Predictions of a model fitted to DFT for possibly hypothetical materials (not simulated directly)

When a TaCuAg2(001) slab (Pmmn) is calculated with ML-r²SCAN, the electron work function is 4.32 eV.

When a Ca2Pt2Al(100) slab (Fdd2) is calculated with ML-r²SCAN, the electron work function is 3.27 eV.